LaScTe$_3$ [Pnma] by ML-HSE06 -> estimated band gap 0.78 eV
Ag$_2$ZnSiSe$_4$ [Pmn2$_1$] by ML-HSE06 -> estimated band gap 1.63 eV